Surrogate-model predictions

{"compound": "monoclinic HfO2", "space_group": "P21/c", "system": "1NN complex of the Zr-on-Hf substitution with the Ag-on-Hf substitution", "method": "ML-estimated HSE06", "association energy for Ag_Hf(+1) + Zr_Hf(0) → Ag_Hf–Zr_Hf(+1) [eV]": -0.01}